Q: What does ML-r²SCAN give for a neutral Ag vacancy in Ag2SnSe2S (space group Cmc21) (Ag-rich)?
A: The E_form is 0.6 eV.